Machine-learning estimates, not calculations

When I4/mmm Ca4P2O(001) on Pm-3m TlBr(100) is calculated with surrogate r2SCAN+rVV10, the work of separation is 0.5 J m-2.

When P-421c Pd4S(110) on P-6m2 NbN(10-12) is calculated with surrogate r2SCAN+rVV10, the work of separation is 4 J m-2.

When a LaRu₂ (111)/diyttrium carbide (0001) junction is calculated with surrogate r2SCAN+rVV10, the work of separation is 1.7 J m-2.

We ran surrogate r2SCAN+rVV10 on a CuBS₂ (101)/cubic carbon (100) junction and found that its work of separation is 2.2 J m-2.

When a tantalum iridium telluride (001)/iron rhodium (110) junction is calculated with surrogate r2SCAN+rVV10, the work of separation is 1.3 J m-2.

We ran surrogate r2SCAN+rVV10 on a CaZn₂As₂ (0001)/magnesium chloride (0001) junction and found that its work of separation is 0.2 J m-2.

We ran surrogate r2SCAN+rVV10 on Pnma NiGe(011) on P-3m1 Ni2In3(10-10) and found that its work of separation is 2.7 J m-2.

When Fm-3m Pt(100) on Pnnm CaCl2(010) is calculated with surrogate r2SCAN+rVV10 (remark: this method failed a lab check: work of separation), the work of separation is 0.8 J m-2.

When C2/m Ni3Sn4(20-1) on P6/mmm ThNi2(0001) is calculated with surrogate r2SCAN+rVV10, the work of separation is 3.3 J m-2.

When an IrGe (001)/strontium hydride chloride (001) junction is calculated with surrogate r2SCAN+rVV10 (remark: this method failed a lab check: work of separation), the work of separation is 0.3 J m-2.

We ran surrogate r2SCAN+rVV10 on a LaZn (110)/iron platinum (001) junction and found that its work of separation is 3.5 J m-2.

We ran surrogate r2SCAN+rVV10 on a platinum manganese (101)/copper dialuminide (211) junction and found that its work of separation is 3.3 J m-2.

When Im-3m Nb(110) on I4/mmm NbGa3(101) is calculated with surrogate r2SCAN+rVV10, the work of separation is 3.7 J m-2.

When P-3m1 CaZn2As2(10-11) on R-3m NaYS2(10-14) is calculated with surrogate r2SCAN+rVV10, the work of separation is 0.9 J m-2.

We ran surrogate r2SCAN+rVV10 on a magnesium germanium nitride (010)/yttrium scandate (100) junction and found that its work of separation is 1.7 J m-2.

When a tetrapalladium sulfide (110)/silver (111) junction is calculated with surrogate r2SCAN+rVV10, the work of separation is 2.6 J m-2.

When a platinum manganese (110)/ZrMo₂ (110) junction is calculated with surrogate r2SCAN+rVV10, the work of separation is 4.2 J m-2.

When Pm-3m LaPb3(111) on P63/mmc Sm(0001) is calculated with surrogate r2SCAN+rVV10, the work of separation is 1.9 J m-2.

When a tungsten diboride (101̄2)/osmium diphosphide (001) junction is calculated with surrogate r2SCAN+rVV10 (remark: this method failed a lab check: work of separation), the work of separation is 3.2 J m-2.

When a copper zinc germanium sulfide (110)/yttrium dititanate (100) junction is calculated with surrogate r2SCAN+rVV10, the work of separation is 0.7 J m-2.

We ran surrogate r2SCAN+rVV10 on Im-3m W(111) on P63/mmc AuSn(10-10) and found that its work of separation is 3.1 J m-2.

When a cadmium fluoride (111)/trigonal lanthanum oxide (0001) junction is calculated with surrogate r2SCAN+rVV10, the work of separation is 1.6 J m-2.

When an YZn (100)/platinum (100) junction is calculated with surrogate r2SCAN+rVV10, the work of separation is 5.2 J m-2.

When a PdHg (101)/YPo (100) junction is calculated with surrogate r2SCAN+rVV10, the work of separation is 1.6 J m-2.

We ran surrogate r2SCAN+rVV10 on an orthorhombic bismuth vanadate (010)/barium hydride bromide (001) junction and found that its work of separation is 0.3 J m-2.

We ran surrogate r2SCAN+rVV10 on an AlTi₄N₃ (0001)/Pd₁₆S₇ (110) junction and found that its work of separation is 4.7 J m-2.

When a TiW (111) [bcc (111)]/gallium arsenide (111)B junction is calculated with surrogate r2SCAN+rVV10 (remark: this method failed a lab check: work of separation), the work of separation is 3.4 J m-2.

When a cesium (110)/copper aluminum disulfide (101) junction is calculated with surrogate r2SCAN+rVV10 (remark: this method failed a lab check: work of separation), the work of separation is 0.9 J m-2.

When a chrome carbide (001)/ruthenium (101̄1) junction is calculated with surrogate r2SCAN+rVV10, the work of separation is 5.5 J m-2.

We ran surrogate r2SCAN+rVV10 on a ditantalum nitride (101̄0)/calcium fluoride (110) junction (remark: this method failed a lab check: work of separation) and found that its work of separation is 1.2 J m-2.

We ran surrogate r2SCAN+rVV10 on a tantalum diboride (101̄1)/rubidium telluride (110) junction (remark: this method failed a lab check: work of separation) and found that its work of separation is 0.7 J m-2.

When a LaCuO₃ (112̄0)/chromia (011̄2) junction is calculated with surrogate r2SCAN+rVV10 (remark: this method failed a lab check: work of separation), the work of separation is 1.3 J m-2.